Machine-learning estimates, not calculations

A defect pair of sodium at the aluminum position and an interstitial nickel atom (Na$_{Al}$–Ni$_{i}$) in wurtzite aluminum nitride (P6$_{3}$mc) was studied in surrogate HSE, where its binding energy (positive if they attract) (between neutral defects) equals 4 eV. Be on Hf's site next to Ta on Hf's site in monoclinic HfO2 (P21/c) was studied in ML-HSE, where its binding energy (positive if they attract) (Fermi level at the host's own trapped hole's level) equals -0.02 eV. A defect pair of calcium at the silicon position and a vacant oxygen site (Ca$_{Si}$–Va$_{O}$) in disilicon dinitride oxide (Si$_{2}$N$_{2}$O) (Cmc2$_{1}$) was studied in ML-estimated HSE, where its binding energy (positive if they attract) (Ca_Si(-2) + v_O(0) → Ca_Si–v_O(-2)) equals 1.27 eV. Within ML-estimated HSE, a defect pair of indium at the germanium position and scandium at the germanium position (In$_{Ge}$–Sc$_{Ge}$) in argutite (germania) is found to have a binding energy (positive if they attract) (between neutral defects) of 0.61 eV. A defect pair of nitrogen at the oxygen position and sodium at the zinc position (N$_{O}$–Na$_{Zn}$) in IGZO (InGaZnO$_{4}$) (P2/m) (an ordered alloy) was studied in surrogate HSE, where its binding energy (positive if they attract) (Fermi level at the valence band's top) equals 1.83 eV. Within surrogate HSE, Ca on In's site next to interstitial Cl in bixbyite In2O3 (Ia-3) is found to have a binding energy (positive if they attract) (Ca_In(-1) + Cl_i(+1) → Ca_In–Cl_i(0)) of 0.81 eV. Cu on Sn's site next to interstitial H in rutile SnO2 (P42/mnm) was studied in ML-estimated HSE, where its binding energy (positive if they attract) (Cu_Sn(-1) + H_i(+1) → Cu_Sn–H_i(0)) equals 1.25 eV. Within ML-estimated HSE, B on Al's site next to Mg on Al's site in alpha-Al2O3 (R-3c) is found to have a binding energy (positive if they attract) (B_Al(+1) + Mg_Al(0) → B_Al–Mg_Al(+1)) of 0.82 eV. Within ML-predicted HSE, a defect pair of boron at the silicon position and an interstitial nickel atom (B$_{Si}$–Ni$_{i}$) in zinc blende SiGe (F$\bar{4}$3m) (an ordered alloy) is found to have a binding energy (positive if they attract) (B_Si(-1) + Ni_i(0) → B_Si–Ni_i(-1)) of 0.19 eV. A defect pair of tantalum at the indium position and zinc at the indium position (Ta$_{In}$–Zn$_{In}$) in zinc blende indium(III) phosphide (F$\bar{4}$3m) was studied in estimated HSE, where its binding energy (positive if they attract) (Fermi level at the conduction band's bottom) equals 0.17 eV. Within ML-HSE, a defect pair of aluminum at the gallium position and selenium at the nitrogen position (Al$_{Ga}$–Se$_{N}$) in wurtzite gallium(III) nitride is found to have a binding energy (positive if they attract) (Fermi level at mid-gap) of -0.09 eV. Within estimated HSE, Li on Cu's site next to Y on Cu's site in Cu2O (Pn-3m) is found to have a binding energy (positive if they attract) (Fermi level at mid-gap) of -0.54 eV. A defect pair of boron at the gallium position and boron at the gallium position (B$_{Ga}$–B$_{Ga}$) in monoclinic gallium(III) oxide was studied in estimated HSE, where its binding energy (positive if they attract) (between neutral defects) equals 0.06 eV. Within surrogate HSE, a defect pair of an interstitial copper atom and an interstitial hydrogen atom (Cu$_{i}$–H$_{i}$) in 4H-silicon carbide is found to have a binding energy (positive if they attract) (Cu_i(+1) + H_i(+1) → Cu_i–H_i(+2)) of -0.07 eV. A defect pair of magnesium at the zinc position and phosphorus at the zinc position (Mg$_{Zn}$–P$_{Zn}$) in B4 zinc(II) oxide was studied in ML-predicted HSE, where its binding energy (positive if they attract) (between neutral defects) equals 0.12 eV. A defect pair of cadmium at the gallium position and molybdenum at the indium position (Cd$_{Ga}$–Mo$_{In}$) in CuAu-type InGaAs$_{2}$ (an ordered alloy) was studied in ML-HSE, where its binding energy (positive if they attract) (Fermi level at mid-gap) equals 0.31 eV.